Formula & Symmetry & Case & Theory & Swap energy ΔE$_{swap}$ for two nearby atoms [eV] \\
\hline
BeK$_4$P$_{14}$ & P1 & potassium–beryllium anti-site defect pair, charge: 0 & ML-r2SCAN+rVV10 & 1.99 \\